Output of a DFT surrogate for possibly hypothetical materials.

crystal	space group	system	method	remark	result
Gd₄In₂O₃Se₆	Immm, #71	selenium vacancy defect, growth conditions most conducive to defect formation	ML-r2SCAN+rVV10 with HSE06 band edges	further charges may be stable	ΔHf (EF = E_VBM + Eg/2) 0.9 eV
Ca₃GeO₅	P2₁, #4	germanium vacancy defect, growth conditions most conducive to defect formation	ML-r2SCAN with HSE06 band edges	further charges may be stable	ΔHf (EF = E_VBM + Eg/2) 3.1 eV
Ag2GeS3	P21/c	interstitial S, in the growth that favours it most	ML-r2SCAN with HSE06 band edges	further charges may be stable	ΔHf (EF = E_VBM + Eg/2) 1.0 eV
Ba₃P₂Se₈	P2₁/c, #14	substitutional strontium impurity at the barium site, growth conditions most conducive to defect formation	ML-r2SCAN+rVV10 with HSE06 band edges	further charges may be stable	ΔHf (EF = E_VBM + Eg/2) 0.2 eV
Ag₂BeSe₄Sn	I-42m, #121	substitutional strontium impurity at the silver site, growth conditions most conducive to defect formation	ML-r2SCAN+rVV10 with HSE06 band edges	further charges may be stable	ΔHf (EF = E_VBM + Eg/2) 1.4 eV
Au₃₁KS₁₆	R-3m, #166	interstitial thallium	an ML model of the study of a defect (r2SCAN+rVV10, against HSE06's band edges)	further charges may be stable	ΔHf of the defect at EF = E_VBM + Eg/2 in its most favorable growth limit 1.2 eV
C5H5AgClN5O4	P-1	H vacancy, in the growth that favours it most	ML-r2SCAN with HSE06 band edges	further charges may be stable	ΔHf (EF = E_VBM + Eg/2) 1.1 eV
Cu₂HgSeSiTe₃	Cm, #8	substitutional fluorine impurity at the tellurium site, growth conditions most conducive to defect formation	ML-r2SCAN+rVV10 with HSE06 band edges	further charges may be stable	ΔHf (EF = E_VBM + Eg/2) 1.5 eV
Ge4Se9	Pca21	F on Se's site, in the growth that favours it most	ML-r2SCAN+rVV10 with HSE06 band edges	further charges may be stable	ΔHf (EF = E_VBM + Eg/2) 1.3 eV
AgS₇SnY₃	P6₃, #173	silver vacancy defect, growth conditions most conducive to defect formation	ML-r2SCAN with HSE06 band edges	further charges may be stable	ΔHf (EF = E_VBM + Eg/2) 0.3 eV
WS2	R3m	Zr on W's site, in the growth that favours it most	ML-r2SCAN+rVV10 with HSE06 band edges	further charges may be stable	ΔHf (EF = E_VBM + Eg/2) 1.1 eV
Ag2CdSiSe3S	Cm	Na on Cd's site	an ML model of the study of a defect (r2SCAN+rVV10, against HSE06's band edges, with one trapped carrier's self-interaction removed)	further charges may be stable	ΔHf of the defect at EF = E_VBM + Eg/2 in its most favorable growth limit 0.1 eV
ordered Ga₀.₂₅Al₀.₇₅P	P-43m, #215	substitutional silicon impurity at the gallium site	an ML model of the study of a defect (r2SCAN, against HSE06's band edges)	further charges may be stable	ΔHf of the defect at EF = E_VBM + Eg/2 in its most favorable growth limit -0.1 eV
Bi4Ti3O12	Pc	N on O's site, in the growth that favours it most	ML-r2SCAN with HSE06 band edges	further charges may be stable	ΔHf (EF = E_VBM + Eg/2) 2.9 eV
SrMg2Bi2	P-3m1	Sn on Bi's site, in the growth that favours it most	ML-r2SCAN+rVV10 with HSE06 band edges	further charges may be stable	ΔHf (EF = E_VBM + Eg/2) 0.2 eV
ScLaTe3	Cmc21	La on Te's site, in the growth that favours it most	ML-r2SCAN+rVV10 with HSE06 band edges	further charges may be stable	ΔHf (EF = E_VBM + Eg/2) 2.7 eV
GaZrO4	C2/m	interstitial Zr, in the growth that favours it most	ML-r2SCAN with HSE06 band edges	further charges may be stable	ΔHf (EF = E_VBM + Eg/2) 3.6 eV
AlCsO₄Ti	F-43m, #216	substitutional cobalt impurity at the aluminum site	an ML model of the study of a defect (r2SCAN, against HSE06's band edges)	further charges may be stable	ΔHf of the defect at EF = E_VBM + Eg/2 in its most favorable growth limit 0.7 eV
BaSm2PtO5	P4/mbm	In on Sm's site, in the growth that favours it most	ML-r2SCAN with HSE06 band edges	further charges may be stable	ΔHf (EF = E_VBM + Eg/2) 0.9 eV
Nb₂O₈ZnZr	P2, #3	substitutional gold impurity at the zinc site, growth conditions most conducive to defect formation	ML-r2SCAN with HSE06 band edges	further charges may be stable	ΔHf (EF = E_VBM + Eg/2) 1.6 eV
NaO₂Rh	R-3m, #166	substitutional sulfur impurity at the oxygen site, growth conditions most conducive to defect formation	ML-r2SCAN with HSE06 band edges	further charges may be stable	ΔHf (EF = E_VBM + Eg/2) 2.1 eV
lead(II) telluride (PbTe)	Fm-3m, #225	substitutional iodine impurity at the tellurium site, growth conditions most conducive to defect formation	ML-r2SCAN+rVV10 with HSE06 band edges	further charges may be stable	ΔHf (EF = E_VBM + Eg/2) 0.0 eV
Be₂OSe	P-4m2, #115	oxygen self-interstitial, growth conditions most conducive to defect formation	ML-r2SCAN with HSE06 band edges	further charges may be stable	ΔHf (EF = E_VBM + Eg/2) 3.4 eV
Ag₃Ba₆P₇Si₃	P2, #3	substitutional strontium impurity at the silver site, growth conditions most conducive to defect formation	ML-r2SCAN with HSE06 band edges	further charges may be stable	ΔHf (EF = E_VBM + Eg/2) 1.7 eV